Surrogate-model predictions

With ML-HSE06, we obtain for the Mn_Si–V_Si complex carrying total charge +3 in SiC [P63mc] (4H) an activation energy for migration of 5.6 eV.